These calculated values have been blurred a little, so none is exact

Hf0.5Zr0.5O2 in hafnia's polar orthorhombic form, with Hf and Zr in alternate (001) planes, complex of nitrogen at an oxygen site and tantalum at a hafnium site
functional: approximate HSE06
position of the +2/0 level above the VBM: 1.88 eV